Machine-learning estimates, not calculations

| formula | theory | remark | W_sep [J/m^2] |
|---|---|---|---|
| I4/mcm Nb5Si3(101) on Cmcm MgTi2O5(001) | ML-predicted r2SCAN+rVV10 | this method failed a lab check: work of separation | 2.26 |
| Fe(110) on C-ended Ti3AlC(001) (antiperovskite structure) | ML-predicted r2SCAN+rVV10 | this method has passed no lab check, and failed one on pairs that react | 4.01 |
| Fddd TiGe2(010) on P3121 AlAsO4(0001) | ML-predicted r2SCAN+rVV10 | this method failed a lab check: work of separation | 1.09 |
| interface between Ru(0001) and SrHfO3(001) | ML-predicted r2SCAN+rVV10 | this method failed a lab check: a work of adhesion's change between two substrates | 1.61 |
| Ag2F(10-10) deposited on Fe(110) | ML-predicted r2SCAN+rVV10 | - | 2.13 |
| RuAl(110) deposited on ZrB2(0001) | ML-predicted r2SCAN+rVV10 | - | 4.96 |
| TiSi(001) deposited on AlSb(110) | ML-predicted r2SCAN+rVV10 | this method failed a lab check: work of separation | 1.22 |
| TiSe(10-10) deposited on HfIr3(100) | ML-predicted r2SCAN+rVV10 | - | 3.7 |
| Ni(111) deposited on Nb5Se4(110) | ML-predicted r2SCAN+rVV10 | - | 2.43 |
| Pnnm CrB4(101) on Pm-3m TbMg(110) | ML-predicted r2SCAN+rVV10 | - | 3.12 |
| Y3Ge4(001) deposited on Th(111) | ML-predicted r2SCAN+rVV10 | - | 2.06 |
| Ti(0001) deposited on Pb(111) | ML-predicted r2SCAN+rVV10 | - | 2.46 |
| AlPO4(0001) deposited on ε-GaSe(0001) | ML-predicted r2SCAN+rVV10 | - | 0.29 |
| PrHg(111) deposited on V(110) | ML-predicted r2SCAN+rVV10 | - | 2.63 |
| I4/m Ta4N5(001) on I-4 BAsO4(100) | ML-predicted r2SCAN+rVV10 | this method failed a lab check: work of separation | 1.13 |
| TiC(100) deposited on InGaAs2(001) [zincblende (100)] | ML-predicted r2SCAN+rVV10 | this method failed a lab check: work of separation | 1.03 |
| Li(100) deposited on SrHBr(001) | ML-predicted r2SCAN+rVV10 | this method failed a lab check: work of separation | 0.25 |
| Nb2B3(111) deposited on TiTc(110) | ML-predicted r2SCAN+rVV10 | - | 4.35 |
| P63/mmc VP(10-10) on P63/mmc Tm(0001) | ML-predicted r2SCAN+rVV10 | - | 3.3 |
| InAs(110) deposited on RbGeI3(110) | ML-predicted r2SCAN+rVV10 | - | 0.25 |
| interface between K(110) and NaTaO3(010) | ML-predicted r2SCAN+rVV10 | this method failed a lab check: a work of adhesion's change between two substrates | 0.7 |
| VN(100) deposited on TbAs(100) | ML-predicted r2SCAN+rVV10 | - | 1.28 |
| In2O3(100) deposited on SnTe(100) | ML-predicted r2SCAN+rVV10 | - | 1.46 |
| TaIr3(111) deposited on Sr2Ru3O10(100) | ML-predicted r2SCAN+rVV10 | - | 2.1 |